Provenance: each value below was estimated by a machine-learned model emulating the named method, and none was calculated or measured. Some random noise has been added.

Property: binding energy E_b for neutral pair from neutral constituents (positive = bound); system: C on O's site next to Mn on In's site in bixbyite In2O3 (Ia-3); estimated HSE06 hybrid DFT value: 2.11 eV.
Estimated HSE06 hybrid DFT | the Hf_i–V_Zn pair in wurtzite zinc monoxide (No. 186) | pairing energy for neutral defects (positive if bound) | 8.4 eV
The estimated HSE06 hybrid DFT result for the binding energy (positive if they attract) (between neutral defects) of Li on Ga's site next to interstitial N in β-Ga2O3 (C2/m) is 3.02 eV.
At the estimated HSE06 hybrid DFT level, the binding energy E<sub>b</sub> for neutral pair from neutral constituents (energy cost of separating the pair) for F on the O site complexed with N on the O site (F<sub>O</sub>–N<sub>O</sub>) in rutile GeO<sub>2</sub> is 2.9 eV.
Within estimated HSE06 hybrid DFT, the binding energy (positive if they attract) (between neutral defects) for a Zr–S defect pair (Zr_{Be}–Sᵢ) in wurtzite beryllium monoxide (P6₃mc, no. 186) comes to 5.9 eV.
Using estimated HSE06 hybrid DFT, we find that the pair binding strength (energy by which the neutral pair lies below its separate neutral constituents) for one W atom adsorbed on the sheet paired with a single B adatom at nearest-neighbour distance in WSe2 monolayer is about 0.58 eV.
Method: estimated HSE06 hybrid DFT; property: association energy (neutral defects, positive = bound); structure: beryllium at the gallium position neighboring a sulfur interstitial defect in CuAu-type In<sub>0.5</sub>Ga<sub>0.5</sub>As (ordered alloy); value: 0.63 eV.
The short answer is that the estimated HSE06 hybrid DFT binding energy (positive if they attract) (between neutral defects) for O on Se's site next to interstitial Ru in 2H-WSe2 (P63/mmc) is 0.2 eV.
Density functional theory with estimated HSE06 hybrid DFT puts the pairing energy (neutral pair from neutral constituents, positive = bound) for Cl on C's site next to interstitial Ti in C (Fd-3m) at 3.86 eV.
Estimated HSE06 hybrid DFT puts the E$_{bind}$ (neutral defects, positive = bound) for the oxygen–fluorine complex (O$_{i}$–F$_{O}$) in monoclinic HfO$_{2}$ at 3.91 eV.
Our estimated HSE06 hybrid DFT estimate of the pair binding energy for neutral defects (energy released on pairing) for a complex of a Zn atom occupying a La lattice site and the Co interstitial in rhombohedral perovskite lanthanum aluminate is about 5.6 eV.
Within the estimated HSE06 hybrid DFT approximation, the Eb (positive = bound) for neutral defects for a complex of S at the O position and a Zn interstitial in hexagonal La₂O₃ (P-3m1, No. 164) takes the value about 0.23 eV.
The association energy (neutral pair from neutral constituents, positive means attraction) obtained with estimated HSE06 hybrid DFT for a pair made of substitutional Fe on the Sn site and substitutional Ba on the Sn site (Fe_Sn–Ba_Sn) in rutile tin dioxide is 1.6 eV.
The estimated HSE06 hybrid DFT data give the complex binding energy (energy cost of separating the pair) for neutral defects for Au on Hf's site next to Bi on O's site in HfO2 (Pca21) as 4.2 eV.
For reference, the estimated HSE06 hybrid DFT binding energy (positive if they attract) (between neutral defects) for a H–As defect pair (H_O–As_O) in tetragonal SrTiO3 is about 0.7 eV.
Note on interstitial Nb next to interstitial Ta in 2H-MoS2 (P63/mmc): binding energy for neutral pair from neutral constituents (energy released on pairing) with estimated HSE06 hybrid DFT is about 1.10 eV.
[estimated HSE06 hybrid DFT] The binding energy of the complex (positive means attraction) for neutral defects for a Cr interstitial defect paired with a vanadium interstitial defect in rutile titania is about 0.2 eV.
